Rough figures, taken from calculations and perturbed at random

1. monoclinic HfO2 in P21/c, sulfur–carbon complex (S_O–C_O): approximate hybrid DFT (HSE06) (remark: the host may rearrange around C_O–S_O(+8); C_O–S_O(+8) may not be converged; C_O–S_O(+6) may not be converged; a level of C_O–S_O may be missing) charge-state transition level (6+/8+) referenced to the VBM 0.58 eV